Approximate values: calculated results with some random noise added.

Approximate r2SCAN meta-GGA predicts the ΔE (substituting for Ge in bulk Si0.5Ge0.5, relative to the main interface site) for substitutional Be on Ge or Si sites at the Si0.5Ge0.5/Si(111) interface (at a coverage of 1.95 × 10¹⁴ atoms cm⁻²) (remark: the alloy is an ordered stand-in) to be 0.01 eV.
With the approximate HSE06 hybrid DFT functional, the energy of an interstitial in bulk Si0.5Ge0.5 relative to the main interface site for interstitial Cu at the Si0.5Ge0.5/Si(111) interface (at a coverage of 1.95 × 10¹⁴ atoms cm⁻²) (remark: another sort of site lies lower; the alloy is an ordered stand-in) works out to about 0.18 eV.
The approximate HSE06 hybrid DFT value of the ΔE (substituting for Al in bulk In0.5Al0.5P, relative to the main interface site) for Fe substituting for Al, Ga or In at the In0.5Al0.5P/In0.5Ga0.5P(001) interface (at a coverage of 1.55 × 10¹⁴ atoms cm⁻²) is -0.02 eV.
In this work, the energy of the substitutional solute in the first atomic layer on the Si side, relative to the primary interface site for Zn replacing Ge or Si at the interface between Ge and the Si(110) substrate (at a coverage of 1.59 × 10¹⁴ atoms cm⁻²) at the approximate r2SCAN meta-GGA level is about 0.5 eV.
Entry for Se in place of As or P at the interface of In0.5Ga0.5As on InP(001) (1.43×10¹⁴ per cm²): approximate HSE06 hybrid DFT site energy w.r.t. the main interface site (substituting for As, 1st In0.5Ga0.5As atomic layer) = 0.02 eV.
In the case of Zn in place of Al or Ga at the interface of Al0.5Ga0.5As on GaAs(001) (1.56×10¹⁴ per cm²), the site energy w.r.t. the main interface site (substituting for Al, 1st Al0.5Ga0.5As atomic layer) from approximate r2SCAN meta-GGA is about 0.01 eV.
Going by approximate HSE06 hybrid DFT, the interstitial site energy at the interface, referenced to the main interface site for Cl as an interstitial at the interface of In0.5Al0.5As on InP(001) (1.43×10¹⁴ per cm²) (remark: a nearly equal site gives another shift) should be 0.00 eV.
Note on substitutional Se on Ge or Si sites at the Si0.5Ge0.5/Si(001) interface (at a coverage of 1.69 × 10¹⁴ atoms cm⁻²) (remark: the alloy is an ordered stand-in): ΔE (substituting for Si in bulk Si0.5Ge0.5, relative to the main interface site) with approximate r2SCAN meta-GGA is about 0.16 eV.
For reference, the approximate HSE06 hybrid DFT relative energy (Ge site in the 3rd Ge atomic layer vs. main interface site) for Al in place of Ge or Si at the interface of Si0.5Ge0.5 on Ge(001) (1.55×10¹⁴ per cm²) (remark: the alloy is an ordered stand-in) is about 0.02 eV.
Going by approximate r2SCAN meta-GGA, the relative energy (Si site in the 2nd Si atomic layer vs. main interface site) for substitutional C on Ge or Si sites at the Si0.5Ge0.5/Si(110) interface (at a coverage of 1.19 × 10¹⁴ atoms cm⁻²) (remark: the alloy is an ordered stand-in) should be about 0.03 eV.
